Estimates, from a fitted model

The ML-estimated stiffness coefficient C11 of Si0.5Ge0.5O2 is on the order of 77 gigapascals.
Parameter used for Mn2.43Fe0.141Co0.329Ca0.12Al1.98Si3O12 — ML-estimated C_11: 300 GPa